## BaTi2O5 in Cmce
ML-r²SCAN results
effective mass of holes: 2.70 m₀

## CsAgZnGeP4 in I-4, no. 82
ML-r2SCAN+rVV10 results
effective mass of holes: 0.62 m₀

## NaTlZn2Br8 in R-3
ML-r2SCAN+rVV10 results
effective mass of holes: 4.0 m₀

## Y17Bi3HF59 in Pm, no. 6
ML-r²SCAN results
effective mass of holes: 9.8 m₀

## Sr2Y2PdSe3O4 in Pbam
ML-r2SCAN+rVV10 results
effective mass of holes: 0.95 m₀

## Li3LaY2Se6 in C2/m
ML-r2SCAN+rVV10 results
effective mass of holes: 0.87 m₀

## LiTl7CrCo15Sb7O46 in R-3m, no. 166
ML-r2SCAN+U results
effective mass of holes: 7.5 m₀

## SiP4H8 in P21/c, no. 14
ML-r2SCAN+rVV10 results
effective mass of holes: 2.57 m₀

## Rb2LuMn2AsBr12 in P312, no. 149
ML-r2SCAN+U+rVV10 results
effective mass of holes: 15.8 m₀

## LiBaAlP2 in C2/m, no. 12
ML-r²SCAN results
effective mass of holes: 0.84 m₀

## Sr3(BF4)F5 in P21/c, no. 14
ML-r2SCAN+rVV10 results
effective mass of holes: 19.7 m₀

## Rb2BiScTe4 in P2/m, no. 10
ML-r²SCAN results
effective mass of holes: 0.69 m₀